* ScY4 (space group P4/mbm, No. 127): ML-r²SCAN longitudinal sound speed 4.33 km/s
* RbTaMoSeS3 (space group Pmm2, No. 25): ML-r²SCAN + SOC valence spin splitting 0.84 meV
* Cd2FeRu(Sb2O7)2 (space group P-1): ML-r²SCAN+D4 largest atomic moment 3.32 μB
* CaSnO4 (space group Pbcn), (001) surface, from the bulk band edges: ML-HSE06 electron affinity 3.62 eV
* Al9Fe21Cu2MoRu (space group I4/mmm): ML-r²SCAN states at Fermi level 0.66 per eV per atom
* Lu2Zr2SnAuN2 (space group Imm2, No. 44): ML-r²SCAN resistivity times mean free path along best axis 16.3 ×10⁻¹⁶ Ω m²
* Nb2SiTe4 (space group P2/m, No. 10): ML-r²SCAN+rVV10 isochoric specific heat at 298 K 0.225 J/(g K)
* Ba2PtInN (space group P4/mmm, No. 123): ML-r²SCAN+rVV10 interband ε2 (5 eV) 4.56
* Ba2Pd4GaSb3 (space group P-4m2): ML-r²SCAN interband ε2 (3 eV) 5.79
* Zr5MnMg6 (space group Immm): ML-r²SCAN elastic constant (C11) 110 GPa
* NiAsTe3 (space group Cmc21, No. 36): ML-r²SCAN+rVV10 elastic constant (C13) 34 GPa
* Fr2GeB4O9 (space group C2, No. 5): ML-r²SCAN shifted to the HSE06 gap direct absorption at 589 nm 0.0 per μm